# ML estimates (not simulated directly)

When the Si0.90625Ge0.0625Sn0.03125/Sn0.09375Ge0.90625 heterojunction, coherently strained to (001)-oriented Si0.25Ge0.75 is calculated with ML-HSE06+SOC (remark: this method failed a lab check), the barrier height for electrons going from Si0.90625Ge0.0625Sn0.03125 to Ge0.90625Sn0.09375 is 0.55 eV. We ran ML-r²SCAN+rVV10 with HSE06 band edges on the TaN(10-10) (P-6m2)/ScPO4(110) interface (remark: this method failed a lab check) and found that its n-type Schottky barrier height is 3.14 eV. When the (110) face of AcNiC2 in Pmc21 is calculated with ML-r²SCAN, the WF is 2.42 eV. We ran ML-r²SCAN+rVV10 on a Bi(0001) contact to monolayer phosphorene and found that its unrelaxed W_sep is 0.36 J m-2. We ran ML-r²SCAN+rVV10 on Hg2RuN3 in P-31m and found that its formation energy per atom is 0.26 eV per atom. We ran ML-r²SCAN+rVV10 on a learned potential's paths on migration of the selenium vacancy in YV3Cd2AsSe14 in P-1 (ion charge: -2, path: the easiest) and found that its diffusion barrier is 0.86 eV. When La4Zn2O in C2/m is calculated with ML-r²SCAN, the formation energy per atom is -1.03 eV per atom. When a film of HgCdTe2(100) [zincblende (110)] on CsAgO(110) is calculated with ML-r²SCAN+rVV10 with HSE06 band edges, the barrier height for holes going from HgCdTe2 to CsAgO is 0.51 eV. When the (1110) face of GeSi4Se4S2 in I-4m2 is calculated with ML-r²SCAN+rVV10, the γ_surf is 0.55 J m-2. We ran ML-HSE06+SOC on In0.3125Ga0.6875As0.125P0.875/MgSe on GaAs(001) (remark: this method failed a lab check) and found that its barrier height for holes going from In0.3125Ga0.6875As0.125P0.875 to MgSe is 1.39 eV. When scandium in hexagonal close-packed cobalt at 700 K is calculated with ML-r²SCAN, the Gibbs free energy of grain boundary segregation is -0.69 eV. We ran ML-HSE on YFeIrO6 in P-31c and found that its high-frequency dielectric constant is 7.19. We ran an ML model of a learned potential on Se0.82Si0.14Ge0.04 glass and found that its mass density is 3.63 g/cm^3. We ran ML-HSE on Ba2SrTe2O9 in P1 and found that its formation energy per atom is -1.98 eV per atom. When the (121) surface of Mo6Si5 in Ibam is calculated with ML-r²SCAN, the WF is 4.42 eV. When LiCa2Tl5Si2O10 in C2221 is calculated with ML-r²SCAN, the hole eff. mass is 1.13 m0. We ran ML-r²SCAN on Cd6PtRh2Pb3 in P3 and found that its formation energy per atom is -0.15 eV per atom. We ran ML-r²SCAN on Hf2ZrCu9 in R-3m and found that its plasma energy is 3.60 eV. When a dilute Li impurity in aluminum is calculated with ML-r²SCAN, the impurity solution energy relative to its pure element is -0.17 eV. We ran ML-r²SCAN on AgNiPaO4 in Imma and found that its effective mass of electrons is 2.8 m0. When the (110) face of PbPaF6 in Fm-3m (from the bulk band edges) is calculated with ML-HSE, the VBM depth below vacuum is 5.75 eV. When Si0.49B0.43Hf0.08Ox glass is calculated with ML-r²SCAN with HSE06's shift (remark: a learned potential made the glass; this method failed a lab check), the estimated E_Tauc is 6.88 eV. When Ba2BeO3 in C2/m is calculated with ML-HSE, the estimated band gap is 4.45 eV. When NiW2O7 in Pnma is calculated with ML-r²SCAN+U (remark: without LO-TO splitting), the top zone-centre optical mode is 992 cm⁻¹.